Estimates for ideal, clean interfaces

P6₃/mcm Sc₅Ge₃(0001)/P6₃/mmc titanium(0001) was studied in ML-estimated r²SCAN+rVV10, where its work of separation (WoS) equals 3.42 J/m^2.

Within ML-estimated r²SCAN+rVV10, Pnnm platinum digermanide (110)/Pm3̄m TmTl(110) is found to have a work of separation (WoS) of 2.11 J/m^2.

P3̄m1 tantalum hemicarbide (101̄0)/Cmcm Zr₃AlN(021) was studied in ML-estimated r²SCAN+rVV10, where its work of separation (WoS) equals 5.26 J/m^2.

Within ML-estimated r²SCAN+rVV10, Fm3̄m scandium dodecaboride (111)/P6₃/mmc technetium(101̄0) is found to have a work of separation (WoS) of 5.86 J/m^2.

Within ML-estimated r²SCAN+rVV10, Pm3̄n Mo₃Ge(100)/P6/mmm yttrium disilicide (112̄0) is found to have a work of separation (WoS) of 3.19 J/m^2.

Within ML-estimated r²SCAN+rVV10, P6/mmm ScB2(11-20) on R-3m PdCoO2(01-15) is found to have a work of separation (WoS) of 3.66 J/m^2.

nickel(001) deposited on vanadium monoboride (101) (CrB structure) was studied in ML-estimated r²SCAN+rVV10 (remark: this method has passed no lab check, and failed one on pairs that react), where its interfacial cleavage energy equals 4.71 J/m^2.

I4/mmm zirconium trialuminide (001)/Pm3̄m cesium chloride (100) was studied in ML-estimated r²SCAN+rVV10 (remark: this method failed a lab check: work of separation), where its work of separation (WoS) equals 0.53 J/m^2.

Within ML-estimated r²SCAN+rVV10, P4/mmm TiAl(001) on Pm-3m PrB6(111) is found to have a work of separation (WoS) of 3.5 J/m^2.

Ibam V₆Si₅(010)/P6₃/mmc holmium(0001) was studied in ML-estimated r²SCAN+rVV10, where its work of separation (WoS) equals 3.5 J/m^2.

Fd3̄m LiZn(111)/Im3̄m vanadium(100) was studied in ML-estimated r²SCAN+rVV10, where its work of separation (WoS) equals 2.32 J/m^2.

Pm-3m Ni3Ge(110) on P4/mmm FeNi(101) was studied in ML-estimated r²SCAN+rVV10, where its work of separation (WoS) equals 4.26 J/m^2.

Within ML-estimated r²SCAN+rVV10, R3̄m RbLuSe₂(0001)/Cmc2₁ Cs₂Se₃(110) is found to have a work of separation (WoS) of 0.42 J/m^2.

Within ML-estimated r²SCAN+rVV10, P6₄22 tantalum disilicide (101̄0)/Fm3̄m Co₂FeSi(110) is found to have a work of separation (WoS) of 4.17 J/m^2.

Within ML-estimated r²SCAN+rVV10, Fd-3m Ge(100) on P4/nmm NdSF(001) is found to have a work of separation (WoS) of 0.97 J/m^2.

Within ML-estimated r²SCAN+rVV10, P4₂/mnm molybdenum dioxide (001)/Pm3̄m rubidium calcium fluoride (100) (remark: this method failed a lab check: work of separation) is found to have a work of separation (WoS) of 1.13 J/m^2.

Fm3̄m lanthanum monotelluride (100)/Pm3̄m ScPt₃(100) was studied in ML-estimated r²SCAN+rVV10, where its work of separation (WoS) equals 2.7 J/m^2.

Within ML-estimated r²SCAN+rVV10, P6₃/mmc ruthenium(0001)/R3̄ antimony triiodide (0001) (remark: this method failed a lab check: work of separation) is found to have a work of separation (WoS) of 1.31 J/m^2.

Within ML-estimated r²SCAN+rVV10, Fm-3m HoS(100) on Fd-3m HfW2(110) is found to have a work of separation (WoS) of 2.55 J/m^2.

P63/mmc NiSb(10-11) on P-4m2 InGaAs2(100) [zincblende (110)] was studied in ML-estimated r²SCAN+rVV10 (remark: this method failed a lab check: work of separation), where its work of separation (WoS) equals 1.39 J/m^2.

magnesium(0001) deposited on Al-terminated lithium aluminate (101) (γ-LiAlO2 structure) was studied in ML-estimated r²SCAN+rVV10 (remark: this method failed a lab check: a work of adhesion's change between two substrates), where its interfacial cleavage energy equals 1.43 J/m^2.

Im3̄m niobium(110)/Pnma lanthanum indate (100) was studied in ML-estimated r²SCAN+rVV10 (remark: this method failed a lab check: work of separation), where its work of separation (WoS) equals 3.08 J/m^2.

Within ML-estimated r²SCAN+rVV10, P4/mbm Nb₃Si₂(111)/Im3̄m tungsten(110) is found to have a work of separation (WoS) of 4.67 J/m^2.

Within ML-estimated r²SCAN+rVV10, Fm3̄m silver(111)/P6₃/mmc zirconium(101̄1) is found to have a work of separation (WoS) of 2.73 J/m^2.

Within ML-estimated r²SCAN+rVV10, R3̄c indium fluoride (011̄2)/P3̄m1 BaMg₂Bi₂(0001) is found to have a work of separation (WoS) of 1.02 J/m^2.

Within ML-estimated r²SCAN+rVV10, Sn(100) on NaF(001) (rock salt structure) (remark: this method failed a lab check: a work of adhesion's change between two substrates) is found to have an interfacial cleavage energy of 0.25 J/m^2.

Pnma titanium monosilicide (210)/P6/mmm YGa₂(112̄0) was studied in ML-estimated r²SCAN+rVV10, where its work of separation (WoS) equals 2.2 J/m^2.

Within ML-estimated r²SCAN+rVV10, barium(110) deposited on yttrium phosphate (100) (zircon structure) (remark: this method failed a lab check: a work of adhesion's change between two substrates) is found to have an interfacial cleavage energy of 0.94 J/m^2.

P6₃/m Nb₃Se₄(101̄0)/Pnma dicobalt silicide (001) was studied in ML-estimated r²SCAN+rVV10, where its work of separation (WoS) equals 1.86 J/m^2.

Within ML-estimated r²SCAN+rVV10, P6₃/mmc titanium(0001)/Cmcm hafnium disilicide (010) is found to have a work of separation (WoS) of 5.28 J/m^2.

Within ML-estimated r²SCAN+rVV10, P4/nmm actinium oxychloride (001)/I4̄ zinc indium selenide (100) is found to have a work of separation (WoS) of 0.38 J/m^2.

Within ML-estimated r²SCAN+rVV10, P6₃/mmc Ti₂AlC(0001)/Pbcn dimolybdenum carbide (101) is found to have a work of separation (WoS) of 4.58 J/m^2.